Surrogate-model predictions

Ga1 N1, pair made of F at an interstitial site and a C-on-N substitution by estimated HSE06 => binding energy of the complex for C_N′ + F_i′ ⇌ (C_N-F_i)′′ (energy cost of separating the pair) -0.46 eV
monoclinic HfO2, pair made of Li at an interstitial site and an Y-on-Hf substitution by estimated HSE06 => binding energy of the complex for Y_Hf′ + Li_i^{×} ⇌ (Y_Hf-Li_i)′ (energy cost of separating the pair) 0.17 eV